# Machine-learning estimates for real and hypothetical materials (not simulated directly)

Q: What does ML-GW (G₀W₀@HSE06) give for CsCeS$_{2}$ in R-3m?
A: The predicted bandgap is 2.87 eV.

Task: estimate the ML-hybrid DFT (HSE06) result for SrCaCu2 in Pmma.
Answer: predicted bandgap 0.00 eV

Q: What does ML-hybrid DFT (HSE06) give for Ti3Ta3N7 in Pm?
A: The predicted bandgap is 0.00 eV.

Task: estimate the ML-hybrid DFT (HSE06) result for LiAlFeHO$_{4}$ in C2/m.
Answer: predicted bandgap 3.55 eV